ML-r2SCAN+rVV10 predicts that amorphous Ge0.35Ti0.27La0.19Ta0.19O2 (remark: a learned potential made the glass) has a Young's modulus of 83 GPa. ML-HSE06+SOC predicts that the Ga0.0625In0.9375As/GaSb0.25As0.75 heterojunction on a (001) GaAs substrate (remark: this method failed a lab check) has a hole barrier from the first layer into the second of -0.05 eV. ML-r2SCAN predicts that the Sr8Ti3Ge5O24 (112) surface (I41/a) has a surface energy of 1.36 J/m². ML-HSE06+SOC gives the GaP0.5As0.5/GaP0.875As0.125 heterojunction on a (110) GaAs substrate (remark: this method failed a lab check) a hole barrier from the first layer into the second of 0.11 eV. ML-HSE06 predicts that BaCaAl4O8 (Imm2) has an estimated band gap of 6.32 eV. ML-r2SCAN gives the (0001) surface of NiCu2Al (P63/mmc) a surface energy of 1.79 J/m². ML-r2SCAN predicts that Ba3Ag2Mg4 (C2/m) has a plasma frequency of 3.02 eV. ML-PBEsol+SOC gives ordered BiAs0.5Sb0.5 (R-3m) a resistivity at 300 K of 34.0 μΩ cm. ML-r2SCAN predicts that BaCaNiN2 (C2/m) (remark: without LO-TO splitting) has a highest zone-center phonon frequency of 681 cm⁻¹. ML-r2SCAN gives Zr3Pd12Hg (P4/mmm) a bulk modulus of 176 GPa. ML-r2SCAN predicts that the Ti2AuAl3 (010) surface (Cmmm) has a work function of 4.21 eV. ML-r2SCAN+rVV10 predicts that P4/mmm TiAl(001) on P21/c Mg3P2O8(011) (remark: this method failed a lab check) has a work of separation of 1.19 J/m². ML-HSE06 on a learned potential's paths gives interstitial In diffusion in CaIn3BiS7 (R3c) (ion charge: 3, path: the easiest) a migration barrier of 0.91 eV. ML-r2SCAN gives MgGeSi2O7 (C2) (at 300 K) an isotopically pure lattice thermal conductivity of 6.2 W/(m K). an ML model of a dielectric-dependent hybrid+SOC gives the NaNbO3/NaSb0.75Ta0.25O3 heterojunction on a (001) K0.5Na0.5TaO3 substrate (remark: this method failed a lab check) a hole barrier from the first layer into the second of 0.55 eV. ML-HSE06+SOC predicts that the In0.125Ga0.875As0.1875Sb0.8125/AlSb0.4375As0.5625 heterojunction on a (001) GaSb substrate (remark: this method failed a lab check) has a hole barrier from the first layer into the second of 0.55 eV.